Properties predicted by machine learning for real and hypothetical materials (not simulated directly):

Formula; Space group; Case; Method; Swap energy ΔE_swap for two nearby atoms [eV]
Au₃SbS₄; I4̄2m; interchange of one Au atom and one Sb atom, charge: 0; ML-r²SCAN; 1.38
trimanganese silicide; P6₃/mmc; interchange of one Mn atom and one Si atom, charge: 0; ML-r²SCAN; 1.32
Pt₃Ga₅Ti₃; Pm3̄m; interchange of one Pt atom and one Ti atom, charge: 0; ML-r²SCAN; 1.33
Hf3Fe3Cu3Ni; Pm-3m; Cu and Hf on each other's sites, charge: 0; ML-r²SCAN; 0.92